crystal & symmetry & case & functional & result \\
\hline
Ti$_{6}$Ag$_{6}$As$_{4}$P$_{9}$Rh$_{12}$ & Cmmm & - & ML-r²SCAN+rVV10 & formation energy -0.69 eV/atom \\
Ag$_{2}$GeF$_{7}$ & C2/c & temp. 300 K & ML-DFT (r2SCAN) & isotopically pure lattice thermal conductivity 1.18 W/(m K) \\